Estimates, from a fitted model

For each compound: ML-estimated elastic constant C12 [GPa]; ML-estimated Debye temperature [K]
Ta0.91Hf0.09 145 250
Eu3As5O12 39.4 300
LaNi4.53Fe0.47 102 350
LiAlTi2 54 470
GdFe12 64 410
F2 3.57 160
GeAl 41.7 350
Zr0.95Hf0.05Br3.23 9.0 150
Mn2O 82 440
silver hydride (AgH) 61 230
ScTlO2 72 310
MgGe2 42.8 300
NaNbSi3O9 34.4 520
V0.84Fe2.16 122 480
Zn0.9Cd0.1 41.9 310
Si2Ru 116 600
IN 8.1 120
KZn6As4NO19 55 380
cubic Mn3Al2(TeO4)3 (#230) 67 420
KSrF3 21.8 340
K0.2Sr0.8 8.3 130
Ce3Fe4Cu13 76 280
HoLu3O12Ti3 125 480
CdGeS3 23.8 240
Sb7W3 87 270
Ga2Si3Ni3O12 129 680
Ti2Te 58 290
Be3Ga2Ge3O12 119 640
potassium calcium fluoride (KCaF3) 22.8 420
OsCoCu 172 390
HfP3 63 400